Surrogate-model predictions

When tetragonal NbAs(001) on cubic Mo(100) is calculated with ML-predicted r²SCAN+rVV10, the ideal work of separation is 4.51 J m⁻². We ran ML-predicted r²SCAN+rVV10 on tetragonal Ti5Si4(100) on tetragonal NiF2(110) (remark: this method failed a lab check: work of separation) and found that its ideal work of separation is 1.31 J m⁻². When I41md NbAs(101) on R-3 Ba2BiSbO6(10-11) is calculated with ML-predicted r²SCAN+rVV10 (remark: this method failed a lab check: work of separation), the ideal work of separation is 1.09 J m⁻². When tetragonal Ta3B2(100) on rhombohedral CaGa2As2(11-20) is calculated with ML-predicted r²SCAN+rVV10 (remark: this method failed a lab check: work of separation), the ideal work of separation is 2.67 J m⁻². When tetragonal Mo5Si3(100) on cubic V(110) is calculated with ML-predicted r²SCAN+rVV10, the ideal work of separation is 5.09 J m⁻². We ran ML-predicted r²SCAN+rVV10 on cubic TaIr3(100) on monoclinic As2Te3(001) (remark: this method failed a lab check: work of separation) and found that its ideal work of separation is 3.29 J m⁻². We ran ML-predicted r²SCAN+rVV10 on cubic Ti3AlC(111) on cubic Pd(111) and found that its ideal work of separation is 5.37 J m⁻². When hexagonal Nb2AlC(0001) on tetragonal CuAlTe2(103) is calculated with ML-predicted r²SCAN+rVV10 (remark: this method failed a lab check: work of separation), the ideal work of separation is 2.76 J m⁻². When cubic Cu3Au(100) on hexagonal Ti3SiC2(0001) is calculated with ML-predicted r²SCAN+rVV10, the ideal work of separation is 4.42 J m⁻². When cubic TbAs(100) on cubic CaSe(100) is calculated with ML-predicted r²SCAN+rVV10 (remark: this method failed a lab check: work of separation), the ideal work of separation is 1.16 J m⁻². We ran ML-predicted r²SCAN+rVV10 on hexagonal NbGe2(10-10) on tetragonal PbTiO3(100) (remark: this method failed a lab check: work of separation) and found that its ideal work of separation is 1.84 J m⁻². We ran ML-predicted r²SCAN+rVV10 on cubic TbAs(100) on cubic InTe(110) and found that its ideal work of separation is 0.62 J m⁻². When Pm-3m TmTl(110) on R3m GeTe(11-20) is calculated with ML-predicted r²SCAN+rVV10 (remark: this method failed a lab check: work of separation), the ideal work of separation is 1.41 J m⁻². We ran ML-predicted r²SCAN+rVV10 on tetragonal NbIr(100) on cubic TiN(100) and found that its ideal work of separation is 3.29 J m⁻². We ran ML-predicted r²SCAN+rVV10 on trigonal CaI2(0001) on orthorhombic K2SO4(001) and found that its ideal work of separation is 0.15 J m⁻². We ran ML-predicted r²SCAN+rVV10 on cubic V3Sn(111) on cubic LaPb3(100) and found that its ideal work of separation is 2.23 J m⁻². We ran ML-predicted r²SCAN+rVV10 on hexagonal Hf(10-11) on hexagonal NbGe2(0001) and found that its ideal work of separation is 3.95 J m⁻². We ran ML-predicted r²SCAN+rVV10 on cubic LaPd3(111) on rhombohedral RbErO2(0001) (remark: this method failed a lab check: work of separation) and found that its ideal work of separation is 0.44 J m⁻². When I-4 InPS4(100) on Fm-3m NiO(100) is calculated with ML-predicted r²SCAN+rVV10, the ideal work of separation is 0.61 J m⁻². When P6/mmm YB2(10-11) on P-421m AgYTe2(001) is calculated with ML-predicted r²SCAN+rVV10 (remark: this method failed a lab check: work of separation), the ideal work of separation is 1.44 J m⁻². When tetragonal La2BiO2(101) on tetragonal Pt2Si(101) is calculated with ML-predicted r²SCAN+rVV10, the ideal work of separation is 1.78 J m⁻². When I-4 ZnGa2S4(100) on R-3 ZnSnF6(01-12) is calculated with ML-predicted r²SCAN+rVV10, the ideal work of separation is 0.31 J m⁻². When hexagonal Sr(10-11) on orthorhombic Cr3C(001) is calculated with ML-predicted r²SCAN+rVV10, the ideal work of separation is 2.36 J m⁻². When trigonal Sc2C(0001) on tetragonal CdGeAs2(101) is calculated with ML-predicted r²SCAN+rVV10 (remark: this method failed a lab check: work of separation), the ideal work of separation is 2.12 J m⁻². When Hf(0001) on NiGe(210) (MnP structure) is calculated with ML-predicted r²SCAN+rVV10 (remark: this method has passed no lab check, and failed one on pairs that react), the ideal work of separation is 3.41 J m⁻². We ran ML-predicted r²SCAN+rVV10 on hexagonal Tl(0001) on cubic CdSe(110) (remark: this method failed a lab check: work of separation) and found that its ideal work of separation is 0.45 J m⁻². When cubic Pb(100) on trigonal GeO2(10-11) is calculated with ML-predicted r²SCAN+rVV10 (remark: this method failed a lab check: work of separation), the ideal work of separation is 1.14 J m⁻². We ran ML-predicted r²SCAN+rVV10 on cubic Na2S(111) on tetragonal LaOF(101) and found that its ideal work of separation is 0.44 J m⁻². When Y(0001) on GaN(11−20) (wurtzite structure) is calculated with ML-predicted r²SCAN+rVV10 (remark: this method failed its lab check), the ideal work of separation is 2.86 J m⁻². When Pnnm NiSb2(010) on I4/mcm Cr5B3(001) is calculated with ML-predicted r²SCAN+rVV10, the ideal work of separation is 3.33 J m⁻². When Cmcm DyCl3(010) on P42/mnm SnO2(110) is calculated with ML-predicted r²SCAN+rVV10, the ideal work of separation is 0.41 J m⁻². We ran ML-predicted r²SCAN+rVV10 on an In(101) coating on NiSi(111) (MnP structure) (remark: this method has passed no lab check, and failed one on pairs that react) and found that its ideal work of separation is 1.81 J m⁻².